Estimated by a model fitted to DFT

1. P-6m2 TaN(11-20) on R-3m MgAl2Se4(0001): estimated r2SCAN+rVV10 (remark: this method failed a lab check: work of separation) interface separation energy 0.71 J/m^2
2. Im-3m Nb(110) on Pnnm Zr2Se(100): estimated r2SCAN+rVV10 interface separation energy 2.87 J/m^2
3. cubic NaCl(100) with a PbFCl-type NdSF(001) overlayer: estimated r2SCAN+rVV10 interface separation energy 0.65 J/m^2
4. hexagonal GaS(0001) with a trigonal Sb₂Te(0001) overlayer: estimated r2SCAN+rVV10 (remark: this method failed a lab check: work of separation) interface separation energy 0.21 J/m^2
5. α-Ti₂Se(100) with a TiSi₂(010) (Cmcm) overlayer: estimated r2SCAN+rVV10 interface separation energy 3.73 J/m^2
6. α-Pt₂Si(101) with an orthorhombic FeAl₆(001) overlayer: estimated r2SCAN+rVV10 interface separation energy 3.03 J/m^2
7. orthorhombic ZrGe₂(001) with a tetragonal MnIr(110) overlayer: estimated r2SCAN+rVV10 interface separation energy 3.45 J/m^2
8. CsCl-type YbPd(111) with an orthorhombic V₆Si₅(110) overlayer: estimated r2SCAN+rVV10 interface separation energy 3.48 J/m^2